Properties predicted by machine learning for materials that may not exist:

We ran ML-r2SCAN meta-GGA on non-crystalline Sn0.46In0.36W0.13Zr0.05Ox (remark: a learned potential made the glass) and found that its zero-frequency dielectric constant is 15.8.
We ran ML-r2SCAN meta-GGA on V2Hf9Al [#123] and found that its formation energy from the elements is -0.03 eV per atom.
When BaSrYNbO6 [F-43m] is calculated with ML-r²SCAN, quasi-harmonic to first order, the mean linear thermal expansion coefficient at 300 K from r2SCAN is 8.7 ppm/°C.
When non-crystalline Ge–Se–S (40 at.% Ge, 18 at.% Se and 42 at.% S) is calculated with ML-r²SCAN+rVV10 (remark: a learned potential made the glass), the Young's modulus E is 23.7 GPa.
We ran ML-r²SCAN+rVV10 on Ca4PbCu4O8Cl2 [#139] and found that its predicted electronic band gap is 0.14 eV.
When CeYH2Br4 [#156] is calculated with ML-r²SCAN+rVV10, the electron band mass is 30 m0.
When non-crystalline Ge–Sb–S (33 at.% Ge, 7 at.% Sb and 60 at.% S) is calculated with ML-r²SCAN+D3 (remark: a learned potential made the glass), the predicted band gap excluding tail states is 2.08 eV.
When the Co4SiO8 (0001) surface [#160] is calculated with ML-r2SCAN meta-GGA, the surface energy is 1.35 J m-2.